Estimates for ideal, clean interfaces

Within ML-r2SCAN+rVV10, a B1 KI(100)/rhombohedral ZnCO3(10-14) junction is found to have a work of separation W_sep of 0.28 J/m².

Within ML-r2SCAN+rVV10, an orthorhombic Co2Si(100)/tetragonal FePt(100) junction is found to have a work of separation W_sep of 5.12 J/m².

Within ML-r2SCAN+rVV10, I41/a BaWO4(001) on Fd-3m Si(110) is found to have a work of separation W_sep of 0.98 J/m².

Within ML-r2SCAN+rVV10, a Ta(110) coating on CuAl2-structured Ta2Si(101) (remark: this method has passed no lab check, and failed one on pairs that react) is found to have a work of separation W_sep of 4.43 J/m².

Within ML-r2SCAN+rVV10, an α-Ta(100)/cubic MgAu(110) junction is found to have a work of separation W_sep of 2.91 J/m².

Within ML-r2SCAN+rVV10, a hexagonal NiAs(10-11)/cubic AgCl(110) junction (remark: this method failed a lab check: work of separation) is found to have a work of separation W_sep of 1.18 J/m².

a hexagonal InGaO3(10-12)/cubic InSb(100) junction was studied in ML-r2SCAN+rVV10, where its work of separation W_sep equals 1.01 J/m².

Within ML-r2SCAN+rVV10, a cubic ScAl3(100)/cubic TiRu(100) junction is found to have a work of separation W_sep of 5.04 J/m².

a tetragonal ZnSnP2(110)/orthorhombic SrHfO3(001) junction was studied in ML-r2SCAN+rVV10, where its work of separation W_sep equals 1.28 J/m².

Within ML-r2SCAN+rVV10, a hexagonal NbN(10-10)/orthorhombic GeSe(100) junction (remark: this method failed a lab check: work of separation) is found to have a work of separation W_sep of 0.63 J/m².

a Cr(110) coating on paratellurite-structured TeO2(101) was studied in ML-r2SCAN+rVV10 (remark: this method failed a lab check: a work of adhesion's change between two substrates), where its work of separation W_sep equals 3.49 J/m².

Within ML-r2SCAN+rVV10, a C40 NbGe2(10-10)/cubic CoAl(110) junction is found to have a work of separation W_sep of 3.31 J/m².